crystalline LuTi–ZrO2 interface by ML-DFT (r2SCAN) (remark: a learned potential made the glass) -> unrelaxed work of separation 5.04 J/m²
LaMn3V4O12 (Im-3), V migration by the vacancy mechanism, charge: 2, path: the easiest by ML-r²SCAN on a learned potential's paths -> migration barrier 2.24 eV
Mg2Ag2Al (P4/mbm), (310)-oriented surface by ML-DFT (r2SCAN) -> work function 3.98 eV
MgRhIn (P-62m) by ML-DFT-PBEsol -> bulk modulus 104 GPa
CrTeAt (Pmmn) by ML-hybrid DFT (HSE06) -> predicted band gap 0.06 eV
Zn2Lu2O5 (R3m) by ML-DFT (r2SCAN) -> electronic permittivity 3.99
melt-quenched amorphous Al2O3-ZrO2-BaO-P2O5 (31.3 mol% BaO, 24.5 mol% Al2O3 and 11.6 mol% P2O5, balance ZrO2) by ML-DFT (r2SCAN) (remark: a learned potential made the glass) -> static dielectric constant 11.2
monolayer PtS2 on WSi2(110) by ML-r²SCAN+rVV10 with HSE06 band edges (remark: this method failed a lab check) -> electron barrier 1.09 eV
Ca4Ta2Ti5O16 (P6/mmm) by ML-hybrid DFT (HSE06) -> predicted band gap 0.48 eV
AgNbO3/AgNbO3 on SrTiO3(001) by an ML model of a dielectric-dependent hybrid with spin–orbit coupling (remark: this method failed a lab check) -> hole barrier from the first layer into the second 0.02 eV
RbEu4Se3 (P4/mmm) by ML-DFT (r2SCAN) -> phonon-limited resistivity at 300 K 54 μΩ cm
KRb7Si8S24 (Cmc21) by ML-r²SCAN+rVV10 (remark: without LO-TO splitting) -> top optical phonon 663 cm-1
TlPu2F7 (Iba2) by ML-DFT (r2SCAN) -> mean electron mass 19.5 m_e
melt-quenched amorphous Zr0.67Hf0.33O0.71N0.86 by ML-r²SCAN+rVV10 (remark: a learned potential made the glass) -> Young's modulus 155 GPa
amorphous Sb25Ga7Al6Se62 by an ML model of a learned potential -> density 4.93 g/cm³
NaxAg1−xTaO3 (x = 0.5)/KNbO3 heterojunction, (001) orientation, at the in-plane lattice constant of Ba0.5Pb0.5TiO3 by an ML model of a dielectric-dependent hybrid with spin–orbit coupling (remark: this method failed a lab check) -> electron barrier from the first layer into the second -0.94 eV
In3S4 (P3m1) by ML-hybrid DFT (HSE06) -> predicted band gap 0.17 eV
LiAg2SbSeS3 (P1) by ML-DD-r²SCANH with spin-orbit coupling -> predicted band gap 1.89 eV
MgV2Zn4Ga6O21 (P21/m) by ML-r²SCAN+U -> predicted band gap 1.40 eV
tetragonal zirconia-type HfO2(101) covered by K(110) by ML-r²SCAN+rVV10 (remark: this method failed a lab check) -> work of separation 0.39 J/m²
Li in Ir at 850 K by ML-DFT (r2SCAN) -> free energy of segregation to grain boundaries -0.35 eV
ScPd2Ga on GaN(000-1) by ML-r²SCAN with HSE06 band edges (remark: this method failed a lab check) -> electron barrier 0.55 eV
NiPdO3 (R-3), (0001)-oriented surface, from the bulk band edges by ML-r²SCAN+U -> ionization energy 5.92 eV
a-Co72B23C5 by ML-DFT (r2SCAN) (remark: a learned potential made the glass) -> formation energy 0.07 eV/atom
AgInS2 (I-42d), H interstitial (H_i) by ML-hybrid DFT (HSE06) (remark: further charges may be stable) -> transition level above valence band (+1/0) 1.47 eV
silver containing dissolved bismuth at 700 kelvin by ML-DFT (r2SCAN) -> free energy of segregation to grain boundaries -0.32 eV
SrCaSn8Te10 (Pm) by ML-DFT (r2SCAN) -> energy of formation -0.60 eV/atom
Rh3Co (P4/mmm), (221)-oriented surface by ML-DFT (r2SCAN) -> surface energy 2.39 J/m2
BaRhNiSb2 (P4/nmm) by ML-DFT (r2SCAN) -> shear modulus 39.6 GPa
melt-quenched amorphous Se40Ge36Te24 by ML-r²SCAN+D3 (remark: a learned potential made the glass) -> predicted gap without tail states 1.23 eV
amorphous Si53Y38Al9 oxide by ML-DFT (r2SCAN) (remark: a learned potential made the glass) -> predicted gap with tail states 4.67 eV
Zn5TeSe4 (I-4m2) by ML-hybrid DFT (HSE06) -> electronic permittivity 6.38